| Compound | Space group | System | Functional | Remark | Result |
|---|---|---|---|---|---|
| N$_{2}$RbTa | I-42d, no. 122 | interstitial H (H$_{\mathrm{i}}$), at the chemical potential limit most favorable to the defect | ML-r2SCAN with HSE06 band edges | further charges may be stable | formation energy with Fermi level in mid gap 0.9 eV |
| Ga$_{4}$O$_{7}$Sr | C2/c, no. 15 | Mg dopant on a Ga site (Mg$_{\mathrm{Ga}}$), at the chemical potential limit most favorable to the defect | ML-r2SCAN with HSE06 band edges | further charges may be stable | formation energy with Fermi level in mid gap 1.1 eV |
| Hg$_{4}$O$_{16}$SeTe$_{3}$ | P2$_{1}$, no. 4 | O monovacancy (V$_{\mathrm{O}}$), at the chemical potential limit most favorable to the defect | ML-r2SCAN with HSE06 band edges | further charges may be stable | formation energy with Fermi level in mid gap 0.3 eV |
| Lu$_{2}$O$_{7}$Sn$_{2}$ | Fd-3m, no. 227 | Pt dopant on a Sn site (Pt$_{\mathrm{Sn}}$), at the chemical potential limit most favorable to the defect | ML-r2SCAN with HSE06 band edges | further charges may be stable | formation energy with Fermi level in mid gap 0.3 eV |
| Ba4TiIrO8 | Cmmm | interstitial Si, in the growth that favours it most | ML-r2SCAN with HSE06 band edges | further charges may be stable | formation energy with Fermi level in mid gap 4.2 eV |
| InSb | P63mc | interstitial Fe | an ML model of the study of a defect (r2SCAN+rVV10, against HSE06's band edges) | further charges may be stable | defect's formation energy in mid-gap, under the growth that favours it 1.9 eV |
| wurtzite-stannite Cu$_{2}$S$_{4}$SnZn | - | Cr dopant on a Cu site (Cr$_{\mathrm{Cu}}$), at the chemical potential limit most favorable to the defect | ML-r2SCAN with HSE06 band edges | further charges may be stable | formation energy with Fermi level in mid gap 1.6 eV |
| orthorhombic InLiS$_{2}$ | - | S monovacancy (V$_{\mathrm{S}}$), at the chemical potential limit most favorable to the defect | ML-r2SCAN with HSE06 band edges | further charges may be stable | formation energy with Fermi level in mid gap 1.2 eV |